compound  space group  method  remark  result
Fm-3m PtSn2(111) on I-4 ZnGa2Se4(100)  -  ML-r2SCAN+rVV10 with HSE06 band edges  this method failed a lab check  electron barrier 0.96 eV
monoclinic Na₅Mo₂F₁₃  C2/m  ML-r2SCAN+U  -  formation energy -2.94 eV/atom
monoclinic Zr₂PdSi₂  C2/m  ML-r2SCAN  -  bulk modulus 161 GPa
orthorhombic In₂(O₂)F₄  Pmma  ML-r2SCAN+rVV10  -  predicted band gap 1.64 eV